Li2ZnSiO4 (P1)
functional: ML-r2SCAN shifted to the HSE06 gap
direct absorption edge (α = 10 μm⁻¹): 6.94 eV

BaLi2SiSeS3 (Cm)
functional: ML-r2SCAN+rVV10 shifted to the HSE06 gap
direct absorption edge (α = 10 μm⁻¹): 4.95 eV

Na2GeSe4 (P21/c)
functional: ML-r2SCAN+rVV10 shifted to the HSE06 gap
direct absorption edge (α = 10 μm⁻¹): 2.99 eV

zinc aluminum molybdenum oxide ZnAlMoO4 (Cmcm)
functional: ML-r2SCAN+U shifted to the HSE06 gap
direct absorption edge (α = 10 μm⁻¹): 4.64 eV

Ca2BiInSe5 (Cmc21)
functional: ML-r2SCAN shifted to the HSE06 gap+SOC
direct absorption edge (α = 10 μm⁻¹): 2.22 eV

C30Ca22N8O2 (Pmc21)
functional: ML-r2SCAN+rVV10 shifted to the HSE06 gap
direct absorption edge (α = 10 μm⁻¹): 2.79 eV

K2LiYCl6 (Fm-3m)
functional: ML-r2SCAN+rVV10 shifted to the HSE06 gap
direct absorption edge (α = 10 μm⁻¹): 6.68 eV

rubidium thallium plutonium chloride RbTlPu2Cl8 (P2/m)
functional: ML-r2SCAN+rVV10 shifted to the HSE06 gap
direct absorption edge (α = 10 μm⁻¹): 6.04 eV

ZnP2PtC4N2 (P42/mcm)
functional: ML-r2SCAN+rVV10 shifted to the HSE06 gap
direct absorption edge (α = 10 μm⁻¹): 3.87 eV

(H3O)La(SO4)2 (P21/c)
functional: ML-r2SCAN+rVV10 shifted to the HSE06 gap
direct absorption edge (α = 10 μm⁻¹): 8.04 eV

WO(P2O7) (P21/c)
functional: ML-r2SCAN shifted to the HSE06 gap
direct absorption edge (α = 10 μm⁻¹): 4.48 eV

Rb2UBr2Cl4 (I4/mmm)
functional: ML-r2SCAN+U shifted to the HSE06 gap
direct absorption edge (α = 10 μm⁻¹): 5.24 eV